Machine-learning estimates, not calculations

{"formula": "monoclinic hafnium oxide", "sg": "P2₁/c", "case": "P–Lu defect pair (P_Hf–Lu_Hf)", "xc": "ML-estimated HSE06", "remark": "shallow levels aren't counted", "E(0/-2) - E_VBM [eV]": 4.28}